Machine-learning estimates for possibly hypothetical materials

ML-r2SCAN+U run on O4SiSnZn in Cmcm, (001) surface, from the bulk band edges finished: VBM depth below vacuum = 5.57 eV
ML-r2SCAN meta-GGA run on TiSiO4 in P3121, (01-11) surface, from the bulk band edges finished: VBM depth below vacuum = 8.40 eV
ML-r2SCAN meta-GGA run on MoO5Si in Cc, (010) surface, from the bulk band edges finished: VBM depth below vacuum = 8.87 eV
ML-r2SCAN meta-GGA run on lithium ytterbium oxide LiYbO2 in I41/amd, (001) surface, from the bulk band edges finished: VBM depth below vacuum = 3.98 eV
ML-r2SCAN meta-GGA run on Cu16ZnGa6ZrB8S32 in P1, (2-10) surface, from the bulk band edges finished: VBM depth below vacuum = 5.35 eV
ML-r2SCAN meta-GGA run on Gd6NpO12 in R-3, (11-23) surface, from the bulk band edges finished: VBM depth below vacuum = 5.64 eV
ML-HSE06 hybrid DFT run on sodium tungsten oxide Na2WO4 in C2/m, (10-1) surface, from the bulk band edges finished: VBM depth below vacuum = 7.55 eV
ML-HSE06 hybrid DFT run on ClLa2MgO5Y in P21/c, (010) surface, from the bulk band edges finished: VBM depth below vacuum = 6.78 eV
ML-r2SCAN meta-GGA run on lanthanum thallium oxide La3Tl5O12 in Imma, (110) surface, from the bulk band edges finished: VBM depth below vacuum = 5.68 eV
ML-HSE06 hybrid DFT run on magnesium molybdenum fluoride MgMoF6 in P-1, (011) surface, from the bulk band edges finished: VBM depth below vacuum = 8.57 eV
ML-r2SCAN meta-GGA run on NaAuF4 in I4/mcm, (112) surface, from the bulk band edges finished: VBM depth below vacuum = 8.91 eV
ML-HSE06 hybrid DFT run on MgO5Te2 in Cmcm, (100) surface, from the bulk band edges finished: VBM depth below vacuum = 6.22 eV
ML-HSE06 hybrid DFT run on Al2CaO6Si in P2/c, (110) surface, from the bulk band edges finished: VBM depth below vacuum = 8.72 eV
ML-HSE06 hybrid DFT run on AsBSe4Sn in P21, (100) surface, from the bulk band edges finished: VBM depth below vacuum = 5.46 eV
ML-HSE06 hybrid DFT run on aluminum gallium antimonide AlGa2Sb3 in Cc, (010) surface, from the bulk band edges finished: VBM depth below vacuum = 4.91 eV
ML-HSE06 hybrid DFT run on scandium tungsten oxide ScWO4 in P2/c, (001) surface, from the bulk band edges finished: VBM depth below vacuum = 5.10 eV
ML-r2SCAN+rVV10 run on thallium silver bismuth sulfide TlAgBi6S10 in C2, (102) surface, from the bulk band edges finished: VBM depth below vacuum = 4.96 eV
ML-r2SCAN meta-GGA run on AsO5Sb in C2/c, (110) surface, from the bulk band edges finished: VBM depth below vacuum = 10.35 eV
ML-HSE06 hybrid DFT run on AsCdFSr in P4/nmm, (100) surface, from the bulk band edges finished: VBM depth below vacuum = 3.93 eV
ML-r2SCAN meta-GGA run on NaLiPd2F6 in R3, (10-14) surface, from the bulk band edges finished: VBM depth below vacuum = 6.89 eV
ML-HSE06 hybrid DFT run on CdK2O4Si in I-4, (100) surface, from the bulk band edges finished: VBM depth below vacuum = 6.95 eV
ML-HSE06 hybrid DFT run on Sr2LuGaSe5 in Cmc21, (010) surface, from the bulk band edges finished: VBM depth below vacuum = 6.56 eV
ML-HSE06 hybrid DFT run on calcium magnesium fluoride CaMgF4 in Cmc21, (041) surface, from the bulk band edges finished: VBM depth below vacuum = 10.03 eV
ML-HSE06 hybrid DFT run on LiPuO2(AsO4) in P-1, (20-1) surface, from the bulk band edges finished: VBM depth below vacuum = 8.88 eV
ML-r2SCAN meta-GGA run on zinc indium oxide Zn2In2O5 in R3m, (11-20) surface, from the bulk band edges finished: VBM depth below vacuum = 5.90 eV
ML-r2SCAN+U run on F9O3Ru4 in P1, (010) surface, from the bulk band edges finished: VBM depth below vacuum = 7.01 eV
ML-r2SCAN+rVV10 run on K4Ru2OF10 in I4/mmm, (101) surface, from the bulk band edges finished: VBM depth below vacuum = 4.87 eV
ML-r2SCAN+rVV10 run on gallium telluride Ga2Te5 in Pnnm, (101) surface, from the bulk band edges finished: VBM depth below vacuum = 5.10 eV
ML-HSE06 hybrid DFT run on BeZn2P2 in P1, (110) surface, from the bulk band edges finished: VBM depth below vacuum = 5.08 eV
ML-r2SCAN meta-GGA run on AlGe2P in R3m, (01-15) surface, from the bulk band edges finished: VBM depth below vacuum = 4.98 eV
ML-r2SCAN meta-GGA run on cesium vanadium oxide Cs4V2O7 in P-3m1, (0001) surface, from the bulk band edges finished: VBM depth below vacuum = 4.85 eV
ML-HSE06 hybrid DFT run on LaTlTe2Pt2Se4 in P-1, (11-1) surface, from the bulk band edges finished: VBM depth below vacuum = 5.32 eV